Properties predicted by machine learning for materials that may not exist:

[ML-r²SCAN+rVV10] Sr₃Eu₃As₄Sb₂ (P6̄2m) (remark: without LO-TO splitting): top zone-centre optical mode = 194 cm-1
[ML-r²SCAN and r²SCAN+rVV10] Ge₂SiS₆ (C2/c): optical dielectric constant = 5.45